# Neural-network predictions for possibly hypothetical materials (not calculations)

* Al(111) on a LaScO₃(010) (orthorhombic perovskite type) substrate: ML-r²SCAN+rVV10 (remark: this method failed a lab check) interfacial cleavage energy 1.43 J/m²
* tetragonal MnIr(101) deposited on tetragonal Ba₂ZrO₄(001): ML-r²SCAN+rVV10 with HSE06 band edges (remark: this method failed a lab check) Ec − EF at the interface 1.07 eV